{"formula": "W3HfRb2O12", "sg": "P-1", "xc": "ML-r²SCANh", "remark": "without LO-TO splitting", "highest zone-center phonon frequency [cm⁻¹]": 989}
{"formula": "a-Hf0.68Ba0.26Zr0.06O1.74", "xc": "ML-r2SCAN", "remark": "a learned potential made the glass", "static dielectric constant": 16.9}